| Crystal | Symmetry | System | Theory | Remark | Result |
|---|---|---|---|---|---|
| a-Fe–Te–Se (15 at.% Fe, 67 at.% Te and 18 at.% Se) | - | - | ML-r2SCAN with HSE06's shift | a learned potential made the glass; this method failed a lab check | predicted Tauc bandgap E_g 0.74 eV |
| orthorhombic Bi5Ta3 | Cccm | - | ML-r2SCAN+rVV10 | - | predicted energy gap 0.00 eV |
| orthorhombic HgAgTeF | Pmma | F_Hg center, growth conditions giving the lowest defect formation energy | ML-r2SCAN with HSE06 band edges | further charges may be stable | ΔH_f (E_F = E_VBM + E_g/2) 0.86 eV |
| 1L SnSe/PdTe2 interface | - | - | ML-r2SCAN+rVV10 | - | unrelaxed work of separation W_sep 0.43 J/m2 |
| monoclinic BiO2 (100) with a rhombohedral ZnPdF6 (01-12) overlayer | - | - | ML-r2SCAN+rVV10 with HSE06 band edges | - | valence band offset E_v(ZnPdF6) − E_v(BiO2) -2.57 eV |
| monoclinic LaSiP3 | P21/c | S_P center | ML-r2SCAN with HSE06 band edges | further charges may be stable | transition level ε(0/+) measured from the VBM 1.24 eV |
| tetragonal Bi3Au | P42/mnm | - | ML-DFT-PBEsol | - | predicted energy gap 0.00 eV |
| Mo(110) on SrF2(111) (fluorite structure) | - | - | ML-r2SCAN+rVV10 with HSE06 band edges | - | electron Schottky barrier 2.86 eV |
| tetragonal Ni8Ga2Zr3O17 | P4bm | - | ML-r2SCAN+U | - | G 80 GPa |
| orthorhombic Ru2Ir3Co5Ba4O22 | Amm2 | - | ML-r2SCAN+U | - | ΔH_f -1.66 eV per atom |
| tetragonal InHf2Sc | P4/mmm | - | ML-DFT-PBEsol | - | G 49 GPa |
| La6NiAg | I4/mmm | Ag and Ni on each other's sites, charge: 0 | ML-DFT-r2SCAN | - | E_f (close antisite pair) -0.08 eV |
| KSrCaYTe4 | P-4m2 | - | ML-r2SCAN+rVV10 | - | ΔH_f -1.77 eV per atom |
| rhombohedral PdCuTa3Sr9S2O23 | R-3m | - | ML-DFT-r2SCAN | - | compression modulus 109 GPa |
| cubic AlGaMo6 | Pm-3 | - | ML-DFT-r2SCAN | - | compression modulus 241 GPa |
| interface between amorphous In0.8Si0.2O1.6 and 1L MoS2 | - | - | ML-r2SCAN with hybrid band edges | a learned potential made the glass; this method failed a lab check | conduction band offset E_c(In0.8Si0.2O1.6) − E_c(MoS2) -0.35 eV |
| crystalline Ta3RuC4/amorphous HfO2, with 4.5 O/nm² at the interface | - | - | ML-DFT-r2SCAN | a learned potential made the glass | unrelaxed work of separation 3.14 J/m2 |
| Sr-doped Pt at 800 K | - | - | ML-DFT-r2SCAN | - | ΔG_seg at grain boundaries -1.46 eV |
| hexagonal Mg (0001)/cubic TbNiSb (110) contact | - | - | ML-r2SCAN+rVV10 with HSE06 band edges | this method failed a lab check; 4f levels left out | electron Schottky barrier 0.14 eV |
| cubic Y2O3 (110) on top of cubic Na2Se (111) | - | - | ML-r2SCAN+rVV10 | this method failed a lab check | W_sep 0.76 J/m2 |
| orthorhombic VPtSe5 | Cmcm | - | ML-DFT-HSE06 | - | predicted energy gap 0.00 eV |
| CaLaYO4 | Cc | - | ML-r2SCAN, quasi-harmonic to first order | - | r²SCAN orientation-averaged coefficient of linear thermal expansion at 300 K 10.5 ×10⁻⁶ K⁻¹ |
| AuPd2 | P4/mmm | (100) surface | ML-DFT-r2SCAN | - | surface energy σ 1.54 J/m2 |
| monoclinic Al2Ag2SeS3 | C2 | vacancy-mediated Ag self-diffusion, ion charge: 1, path: the easiest | ML-HSE06 on a learned potential's paths | - | migration energy ΔE_m 0.43 eV |